Estimated by a model fitted to DFT

ML-r2SCAN+rVV10 gives Pbam Ru₅Si₃ (100)/Pnma NiSi (111) a work of separation of 4.5 J m-2.
ML-r2SCAN+rVV10 gives Cmcm TaB (010)/I-42d CuAlSe₂ (101) (remark: this method failed a lab check: work of separation) a work of separation of 2.6 J m-2.